# Predictions of a model fitted to DFT for known or invented materials (not calculations)

1. BaCo(PF4)2 [C2/m], neutral F vacancy, F-rich: ML-r2SCAN+U E$_{form}$ 4.5 eV
2. BAs(110) [F$\bar{4}$3m]/Sb$_2$S$_3$(101) [Pnma] junction, lattice match 2: ML-r2SCAN+rVV10 with HSE06 band edges valence-band offset (BAs minus Sb$_2$S$_3$) 0.8 eV
3. TiIr$_3$(110) [Pm$\bar{3}$m]/RbLaO$_2$(0001) [R$\bar{3}$m] interface: ML-r2SCAN+rVV10 with HSE06 band edges (remark: this method failed a lab check) n-type SBH 4.1 eV
4. BaLa8Sn2Te8 [Cmcm]: ML-DFT-r2SCAN estimated E$_g$ 0.0 eV
5. Ir(111) on BaO-ended BaSnO3(001) (cubic perovskite structure): ML-r2SCAN+rVV10 (remark: this method failed a lab check) work of separation 0.8 J/m^2
6. Au$_2$Rh$_3$Th [P$\bar{3}$m1]: ML-DFT-r2SCAN compression modulus 173 GPa
7. IrTa$_2$Zn [Fm$\bar{3}$m]: ML-DFT-r2SCAN modulus of rigidity 44 GPa
8. GaAs0.5625Sb0.4375/Cd0.5Mg0.5Se0.625Te0.375 on InP(001): ML-HSE06+SOC (remark: this method failed a lab check) valence-band offset (GaAs$_{0.5625}$Sb$_{0.4375}$ minus Cd$_{0.5}$Mg$_{0.5}$Se$_{0.625}$Te$_{0.375}$) 1.0 eV
9. AuSr/a-ZrO$_2$, interfacial oxygen 2 nm⁻²: ML-DFT-r2SCAN (remark: a learned potential made the glass; this method failed a lab check) effective workfunction Φ$_{eff}$ 3.6 eV
10. monolayer SnSe2 on TaS2: ML-r2SCAN+rVV10 with HSE06 band edges (remark: this method failed a lab check) n-type SBH 0.9 eV
11. GaAs/In$_{0.25}$Al$_{0.125}$Ga$_{0.625}$As interface, pseudomorphic on GaAs(110): ML-HSE06+SOC (remark: this method failed a lab check) valence-band offset (GaAs minus In$_{0.25}$Al$_{0.125}$Ga$_{0.625}$As) -0.1 eV
12. Bi$_3$La$_2$O$_9$Pr [I$\bar{4}$3m]: ML-DFT-HSE06 high-frequency relative permittivity 4.5
13. Mo$_2$N$_5$Y [Cmcm]: ML-PBEsol+SOC room-temperature resistivity 73 μΩ-cm
14. Bi(01$\bar{1}$5) [R$\bar{3}$m]/NaCl(100) [Fm$\bar{3}$m] interface: ML-r2SCAN+rVV10 with HSE06 band edges (remark: this method failed a lab check) n-type SBH 3.0 eV
15. AlLa$_2$LiPt$_2$Sb$_2$ [P2/m]: ML-DFT-r2SCAN room-temperature resistivity 52 μΩ-cm
16. Ca$_3$Fe$_8$MnS$_{16}$ [P$\bar{4}$2$_1$c]: ML-DFT-r2SCAN compression modulus 41 GPa